Surrogate-model predictions for materials that may not exist

We ran ML-r2SCAN with HSE06 band edges on Pd vacancy in MgPd2O5 (Cmcm) (remark: further charges may be stable) and found that its acceptor level (0/-) above E_v is 1.2 eV.

When a-Zr50Al14Si36 (at.%) is calculated with ML-r2SCAN (remark: a learned potential made the glass), the gravimetric density is 5.3 g/cm³.

We ran ML-r2SCAN on KAsN2 (I-42d) and found that its shear modulus of elasticity is 53 GPa.

We ran ML-r2SCAN+rVV10 on melt-quenched amorphous Zr0.46Bi0.29Al0.25O0.81N0.61 (remark: a learned potential made the glass) and found that its gravimetric density is 6.1 g/cm³.

When C9H13N3OSSn (P2_1) is calculated with ML-r2SCAN+rVV10, the average electron effective mass is 5 m0.

When melt-quenched amorphous Y0.77Si0.23O0.95N0.45 is calculated with ML-r2SCAN+rVV10 (remark: a learned potential made the glass), the gravimetric density is 4.7 g/cm³.

We ran ML-r2SCAN on Rb2Ni3Se4 (Fddd) and found that its average electron effective mass is 1.2 m0.

When ordered PtGa0.5In0.5 (P2_1/m) is calculated with ML-r2SCAN, the shear modulus of elasticity is 44 GPa.

When YBiPb2O6 (R3) is calculated with ML-r2SCAN, the average electron effective mass is 1.6 m0.

When a (0001)-oriented surface of Ga2SbSeS (P-3m1) is calculated with ML-r2SCAN+rVV10, the surface energy per unit area is 0.1 J m-2.

We ran ML-r2SCAN on a (0001)-oriented surface of Ti2Mn2Cl (P-6m2) and found that its vacuum work function is 4.1 eV.

When Ba2Sr2P2O (I4/mmm) is calculated with ML-r2SCAN and r2SCAN+rVV10, the static k value is 30.

When Ga2CuOs3 (R-3m) is calculated with ML-r2SCAN, the electrical resistivity at 300 K is 35 uOhm cm.

When the InAsP (P fraction 0.375)/GaSb heterojunction, (001) orientation, at the in-plane lattice constant of InAs0.8125P0.1875 is calculated with ML-HSE06 + SOC (remark: this method failed a lab check), the conduction band offset ΔE_c (positive if lower in InAs0.625P0.375) is 0.8 eV.

We ran ML-r2SCAN with HSE06 band edges on interstitial oxygen (O_i) in Y14O16(SeO4)5 (C2) (remark: further charges may be stable) and found that its donor level (+/0) above E_v is 1.1 eV.

We ran ML-r2SCAN+rVV10 on NiSe2 (nickel diselenide) (P-3m1) and found that its estimated VBM–CBM gap is 0.0 eV.